Estimates, from a fitted model

# ML-estimated formation enthalpy per atom [eV atom⁻¹]; ML-estimated Debye temperature θ_D [K]; ML-estimated average atomic volume [Å³]; ML-estimated polycrystalline bulk modulus [GPa]
MoWO6 = -2.06 367 13.8 71
rubidium ruthenium chloride (Rb₂RuCl₆) = -1.51 155 27 14.6
ruthenium iodide (RuI) = -0.08 182 23 58
Fe₂Cs₉As₃S₁₄ = -1.02 155 33 17.7
LiTlO2 = -1.30 296 12.1 96
SrAs₂Cl₁₂ (P1̄) = -1.08 162 28 11.0
scandium nickel germanide (Sc₂Ni₃Ge) (R3̄m) = -0.68 418 14.3 137
ScFe3 = -0.18 429 13.7 127
Zr0.75Hf0.25C0.996 = -1.08 654 13.0 224
LuPSe₄ = -0.93 184 26 33.5
LuLaSBr₄ = -2.24 178 28 34.4
Cs3H(MoO4)2 (P-3m1) = -2.09 187 20 21.4
CsCd₁₀SnPd₄ intermetallic = -0.35 189 21 67
silver tungsten oxide (Ag₂WO₃) = -1.20 224 13.7 97
lithium thallium vanadium oxide (LiTlV₂O₆) = -2.18 280 14.8 34.7
In₂Rh intermetallic = -0.41 267 19.4 109